{"formula": "Sc2Si2O7", "sg": "C2/m", "case": "dysprosium substitutional on scandium (Dy_Sc), in the growth that favours it most", "xc": "ML-r²SCAN with HSE06 band edges", "remark": "further charges may be stable", "midgap formation energy [eV]": 0.23}
{"formula": "InAl4Sb5", "sg": "Imm2", "case": "Pd on Al's site, in the growth that favours it most", "xc": "ML-r²SCAN+rVV10 with HSE06 band edges", "remark": "further charges may be stable", "midgap formation energy [eV]": 2.07}
{"formula": "CaZn2N2", "sg": "P-3m1", "case": "interstitial N, in the growth that favours it most", "xc": "ML-r²SCAN with HSE06 band edges", "remark": "further charges may be stable", "midgap formation energy [eV]": 3.50}
{"formula": "Ti2BaO5", "sg": "Pnma", "case": "hydrogen at an interstitial site (H_i), in the growth that favours it most", "xc": "ML-r²SCAN with HSE06 band edges", "remark": "further charges may be stable", "midgap formation energy [eV]": 0.09}